Rough figures, taken from calculations and perturbed at random

Formula & Space group & System & Theory & Remark & Result \\
\hline
GaN & - & C_N–In_Ga pair & approximate DFT-HSE06 & C_N–In_Ga(+5) may not be converged; the host may rearrange around C_N(+3) & association energy (EF at the VBM, energy released on pairing) 1.2 eV \\
zircon-type HfSiO4 & - & Al_Si–Vac_O pair & approximate DFT-HSE06 & - & association energy (Al_Si[−] + Vac_O[−] ⇌ (Al_Si-Vac_O)[2−], energy released on pairing) -0.24 eV \\
4H-SiC & #186 & B_C–Cl_C pair & approximate DFT-HSE06 & - & association energy (B_C[−] + Cl_C[3+] ⇌ (B_C-Cl_C)[2+], energy released on pairing) 1.48 eV \\
Si & - & Se_Si–O_i pair & approximate DFT-HSE06 & - & association energy (EF at the VBM, energy released on pairing) 0.57 eV \\
monoclinic Ga2O3 & - & Ca_Ga–Vac_Ga pair & approximate DFT-HSE06 & Ca_Ga–v_Ga(-3) may not be converged; Ca_Ga–v_Ga can rearrange into a lower defect; the host may rearrange around v_Ga(-2); v_Ga can rearrange into a lower defect & association energy (Ca_Ga[−] + Vac_Ga[2−] ⇌ (Ca_Ga-Vac_Ga)[3−], energy released on pairing) -0.46 eV \\
Cu2O & #224 & Zn_Cu–Vac_O pair & approximate DFT-HSE06 & - & association energy (EF at midgap, energy released on pairing) -0.15 eV \\